Surrogate-model predictions

ML-hybrid DFT (HSE06) predicts that W migration by the interstitial mechanism in Sc2O3 (Ia-3) (bixbyite, charge +4) has a migration barrier of 2.34 eV.
surrogate DFT (r2SCAN) predicts that Sr_i diffusion in zinc-blende ZnTe (F-43m) (q = +2) has a migration barrier of 1.27 eV.
estimated DFT (r2SCAN) gives Ag_i diffusion in diamond-cubic C (Fd-3m) (q = 0) a migration barrier of 1.78 eV.
surrogate hybrid DFT (HSE06) predicts that a Cu–Br defect pair (Cu_Hf–Br_O) in HfO2 (Pca21) has a binding energy Eb for neutral defects (positive if bound) of 6.34 eV.
ML-hybrid DFT (HSE06) gives Fe on Sn's site next to Nb on Sn's site in rutile SnO2 (P42/mnm) a binding energy Eb for neutral defects (positive if bound) of 0.23 eV.
ML-estimated hybrid DFT (HSE06) gives N on O's site next to Y on Hf's site in HfZrO4 (Pc) (an ordered alloy) a binding energy Eb for EF at the CBM (positive if bound) of -0.38 eV.
ML-predicted hybrid DFT (HSE06) gives a F–C defect pair (F_i–C_In) in bixbyite In2O3 a binding energy Eb for C_In^{2+} + F_i^{0} ⇌ (C_In-F_i)^{2+} (positive if bound) of 0.99 eV.
ML-hybrid DFT (HSE06) predicts that a vacancy–Al defect pair (V_Si–Al_Si) in zircon-type HfSiO4 (remark: shallow levels aren't counted) has a charge-state transition level (-/2-) referenced to the VBM of 2.57 eV.
ML-hybrid DFT (HSE06) gives a Cr–Be defect pair (Cr_i–Be_Si) in diamond cubic Si a binding energy Eb for Be_Si^{2-} + Cr_i^{+} + h⁺ ⇌ (Be_Si-Cr_i)^{0} (positive if bound) of 1.59 eV.
ML-estimated hybrid DFT (HSE06) gives a Na–O defect pair (Na_i–O_S) in molybdenite (MoS2) (P63/mmc) a binding energy Eb for O_S^{0} + Na_i^{+} ⇌ (O_S-Na_i)^{+} (positive if bound) of 0.1 eV.
ML-estimated hybrid DFT (HSE06) gives I on O's site next to Mg on Ti's site in rutile TiO2 (P42/mnm) (remark: shallow levels aren't counted) a charge-state transition level (+/-) referenced to the VBM of 0.82 eV.
estimated hybrid DFT (HSE06) gives a Ca–Ca defect pair (Ca_Ce–Ca_Ce) in cubic CeO2 (remark: shallow levels aren't counted) a charge-state transition level (2-/4-) referenced to the VBM of 1.48 eV.
ML-hybrid DFT (HSE06) predicts that Ga on Si's site next to Sc on C's site in 4H-SiC (P63mc) has a binding energy Eb for Ga_Si^{-} + Sc_C^{2+} ⇌ (Ga_Si-Sc_C)^{+} (positive if bound) of 1.65 eV.
estimated hybrid DFT (HSE06) gives a Mn–Re defect pair (Mn_i–Re_Al) in sapphire (Al2O3) a binding energy Eb for neutral defects (positive if bound) of 1.48 eV.
estimated hybrid DFT (HSE06) gives Hf on Zr's site next to K on Zr's site in monoclinic ZrO2 (P21/c) a binding energy Eb for EF at the CBM (positive if bound) of 0.05 eV.
surrogate hybrid DFT (HSE06) gives a Ga–Be defect pair (Ga_Al–Be_La) in rhombohedral LaAlO3 (remark: shallow levels aren't counted) a charge-state transition level (0/-) referenced to the VBM of 0.71 eV.
estimated hybrid DFT (HSE06) gives a Ta–Ge defect pair (Ta_Ga–Ge_Ga) in hexagonal GaN a binding energy Eb for Ge_Ga^{+} + Ta_Ga^{0} ⇌ (Ge_Ga-Ta_Ga)^{+} (positive if bound) of 0.08 eV.
surrogate DFT (r2SCAN) predicts that the Cd–vacancy pair moving on the Ge sublattice in rutile GeO2 (P42/mnm) (q = -6) has a migration barrier of 2.45 eV.
ML-estimated hybrid DFT (HSE06) gives Be_i diffusion in zinc-blende GaP (F-43m) (q = 0) a migration barrier of 0.84 eV.
ML-estimated hybrid DFT (HSE06) gives Mg on La's site next to N on O's site in hexagonal La2O3 (P-3m1) (remark: shallow levels aren't counted) a charge-state transition level (4+/3+) referenced to the VBM of 1.51 eV.
ML-estimated hybrid DFT (HSE06) predicts that Ge migration by the interstitial mechanism in CdTe (F-43m) (zinc-blende, charge +1) has a migration barrier of 0.66 eV.
estimated hybrid DFT (HSE06) gives Ta on Be's site next to interstitial vanadium (V, which isn't a vacancy) in wurtzite BeO (P63mc) a binding energy Eb for EF at the CBM (positive if bound) of 0.83 eV.
ML-estimated hybrid DFT (HSE06) predicts that a Cl–Sb defect pair (Cl_i–Sb_Ge) in Ge-I has a binding energy Eb for Sb_Ge^{+} + Cl_i^{+} ⇌ (Sb_Ge-Cl_i)^{2+} (positive if bound) of -0.3 eV.
surrogate hybrid DFT (HSE06) gives a Ti–C defect pair (Ti_W–C_S) in 2H-WS2 a binding energy Eb for C_S^{0} + Ti_W^{0} ⇌ (C_S-Ti_W)^{0} (positive if bound) of 0.3 eV.
ML-DFT (r2SCAN) predicts that Cu_i diffusion in zinc-blende AlAs (F-43m) (q = 0) has a migration barrier of 0.4 eV.
surrogate hybrid DFT (HSE06) predicts that P on Ga's site next to interstitial O in InGaZnO4 (P2/m) (an ordered alloy) has a binding energy Eb for P_Ga^{2+} + O_i^{2-} ⇌ (P_Ga-O_i)^{0} (positive if bound) of 2.06 eV.
ML-predicted hybrid DFT (HSE06) gives an Y–S defect pair (Y_Si–S_N) in beta-Si3N4 a binding energy Eb for S_N^{+} + Y_Si^{+} ⇌ (S_N-Y_Si)^{2+} (positive if bound) of 0.57 eV.
ML-estimated hybrid DFT (HSE06) predicts that a vacancy of Ga next to interstitial O in β-Ga2O3 (C2/m) has a binding energy Eb for V_Ga^{3-} + O_i^{0} ⇌ (V_Ga-O_i)^{3-} (positive if bound) of 0.78 eV.
estimated hybrid DFT (HSE06) predicts that Mo_i diffusion in orthorhombic Si2N2O (Cmc21) (q = +3) has a migration barrier of 0.9 eV.
surrogate hybrid DFT (HSE06) gives Nb_i diffusion in garnet Y3Al5O12 (Ia-3d) (q = +5) a migration barrier of 1.79 eV.
ML-estimated hybrid DFT (HSE06) gives a P–Nb defect pair (P_N–Nb_Al) in 2H-AlN (remark: shallow levels aren't counted) a charge-state transition level (2+/+) referenced to the VBM of 2.95 eV.
ML-predicted hybrid DFT (HSE06) gives a Sr–Lu defect pair (Sr_B–Lu_B) in cubic BAs (F-43m) (remark: shallow levels aren't counted) a charge-state transition level (+/0) referenced to the VBM of 0.67 eV.